A fitted model's guesses for known or invented materials

ML-r²SCAN run on Co2PdSi in Fm-3m, (331) surface finished: carbon adsorption energy calculated with the r²SCAN functional = 2.09 eV
ML-r²SCAN run on copper manganese palladium antimonide Cu2MnPd7Sb3 in I-4m2, (116) surface finished: oxygen adsorption energy calculated with the r²SCAN functional = 0.80 eV
an ML model of the study of adsorption in HSE06+D4 (starting from r2SCAN's structures) run on TaVAl intermetallic in Amm2, (100) surface finished: ΔE_ads of Cl (HSE06-D4) = -2.33 eV
ML-r²SCAN run on aluminum neptunium oxide AlNp6O12 in R-3, (4-3-11) surface finished: fluorine adsorption energy calculated with the r²SCAN functional = -2.20 eV
an ML model of the study of adsorption in HSE06 (starting from r2SCAN's structures) run on TaNb3 in Fm-3m, (110) surface finished: energy of fluorine adsorption with the Heyd–Scuseria–Ernzerhof (HSE06) functional = -2.03 eV
an ML model of the study of adsorption in HSE06+D4 (starting from r2SCAN's structures) run on magnesium cobalt silicide MgCoSi in P4/nmm, (112) surface finished: ΔE_ads of H (HSE06-D4) = -0.86 eV
an ML model of the study of adsorption in HSE06 (starting from r2SCAN's structures) run on Y3ScTi5Rh3 intermetallic in Pmmn, (112) surface finished: HSE06 adsorption energy of CO = -3.32 eV
an ML model of the study of adsorption in HSE06 (starting from r2SCAN+rVV10's structures) run on ScPtAl2 intermetallic in P-3m1, (10-12) surface finished: energy of sulfur adsorption with the Heyd–Scuseria–Ernzerhof (HSE06) functional = -2.79 eV